1. Mn2Ni3Pt2 [C2/m, No. 12], (31-3) slab: ML-r²SCAN surface energy 1.91 J/m²
2. Ag16Al4Fe3Sc8Si [Fmm2, No. 42]: ML-r²SCAN plasma frequency 2.65 eV
3. S2Se2Sn3 [P-3m1, No. 164], (01-16) slab: ML-RPBE adsorption energy of O by RPBE 1.18 eV
4. CNORb [Pbcm, No. 57], F-for-O substitution: ML-r²SCAN with HSE06 band edges (remark: further charges may be stable) transition level above valence band (+1/0) 2.95 eV